These calculated values have been blurred a little, so none is exact

{"compound": "monoclinic ZrO2", "system": "Mg_Zr-Sc_Zr pair", "method": "approximate HSE06", "remark": "the host may rearrange around Mg_Zr–Sc_Zr(0); the host may rearrange around Mg_Zr(+1)", "binding energy (attraction positive) for Mg_Zr(+1) + Sc_Zr(-1) → Mg_Zr–Sc_Zr(0) [eV]": 0.86}
{"compound": "silicon", "system": "P_Si-O_i pair", "method": "approximate HSE06", "binding energy with the Fermi level at mid-gap [eV]": 0.31}